# Machine-learning estimates for materials that may not exist (not simulated directly)

With ML-r2SCAN+rVV10, we obtain for glassy Sn16.1Ge12.5W3.5O67.8 (remark: a learned potential made the glass) a material density of 5.55 g cm⁻³.
Calculations on melt-quenched amorphous TaAl (atomic ratio Ta:Al = 88:12) with ML-r²SCAN (remark: a learned potential made the glass) yield a material density of 14.84 g cm⁻³.
With ML-r²SCAN, we obtain for amorphous Co65Ta10Te14P11 (remark: a learned potential made the glass) a material density of 9.34 g cm⁻³.
Calculations on glassy GeAsSe (atomic ratio Ge:As:Se = 15:26:59) with ML-r2SCAN+rVV10 (remark: a learned potential made the glass) yield a material density of 4.28 g cm⁻³.